Within ML-DFT (r2SCAN), monoclinic AgInSeS [P2/c, monoclinic] (300 K) is found to have a lattice thermal conductivity without isotope scattering of 0.6 W/m·K.